Within ML-r²SCAN, Sr$_3$Ga$_2$Pt$_3$ [Cmcm] is found to have a lowest plasma frequency ω$_p$ of 1.86 eV.

Within ML-r2SCAN+rVV10, La$_9$Sc$_3$Bi$_8$Se$_4$ [Immm] is found to have a lowest plasma frequency ω$_p$ of 1.41 eV.

Within ML-r²SCAN, Nb6N7 [R-3] is found to have a lowest plasma frequency ω$_p$ of 1.95 eV.

Within ML-r²SCAN, Nb$_4$LiC$_2$O [P$\bar{6}$m2] is found to have a lowest plasma frequency ω$_p$ of 2.25 eV.

BaSc$_5$In$_2$ [Immm] was studied in ML-r²SCAN, where its lowest plasma frequency ω$_p$ equals 1.29 eV.

Within ML-r²SCAN, Fe3Cu6Al [P21/m] is found to have a lowest plasma frequency ω$_p$ of 4.33 eV.

Within ML-r²SCAN, BaGaPd6Pt2 [C2/m] is found to have a lowest plasma frequency ω$_p$ of 2.40 eV.

Within ML-r²SCAN, W$_{7}$In$_{6}$ZrCaLi$_{6}$ [No. 5] is found to have a lowest plasma frequency ω$_p$ of 1.20 eV.